Values estimated by a neural network for known or invented materials (not first-principles results).

crystal & symmetry & system & theory & remark & result \\
\hline
RbNb$_{6}$S$_{8}$ & P-3 & (11-22) face & ML-r²SCAN & - & E$_{ad}$ of O using r²SCAN -2.0 eV \\
Fm-3m yttrium nitride (100) deposited on F-43m indium arsenide (110), coincidence cell 2 & - & - & ML-r2SCAN+rVV10 & this method failed a lab check & work of separation 0.6 J/m² \\
monolayer GaTe on HfN(100) & - & - & ML-r2SCAN+rVV10 & - & unrelaxed work of adhesion 1.2 J/m² \\
TmMoO$_{4}$F & C2/m & - & ML-r²SCAN & - & static relative permittivity 8 \\
Ca$_{3}$NbAs$_{3}$O & Pnma & (210) face & an ML model of the study of adsorption in HSE06 (starting from r2SCAN's structures) & - & HSE06 adsorption energy of S -0.9 eV \\
amorphous SiO2/HfO2 with an oxide layer of 50% Ac and 50% Pr & - & - & ML-r²SCAN & a learned potential made the glass; this method failed a lab check; the HfO2 is largely crystalline & threshold voltage shift -0.62 V \\
Al$_{2}$ZrO$_{5}$ & Cccm & (111) face & ML-r²SCAN & - & valence band maximum below the vacuum level 6.9 eV \\
Ca$_{3}$Nb$_{2}$Zn$_{6}$Au$_{34}$ & Fmmm & - & ML-r²SCAN & - & ΔE$_{f}$ -0.3 eV per atom \\
Ti$_{4}$Mn$_{5}$FeSi$_{2}$ & P2/m & - & ML-r²SCAN & - & K$_{0}$ 116 GPa \\
LiSbO3 & Pnna & - & ML-HSE06 & - & optical dielectric constant 3.4 \\
amorphous Pb46Bi31Hf23 oxide & - & - & ML-r2SCAN with HSE06's shift & a learned potential made the glass; this method failed a lab check & estimated optical band gap (Tauc) 3.0 eV \\
AuAsO$_{4}$ & C2/c & $\mathrm{Si_{As}}$ center & ML-HSE06 & further charges may be stable & (-1/0) charge transition level above the VBM 1.1 eV \\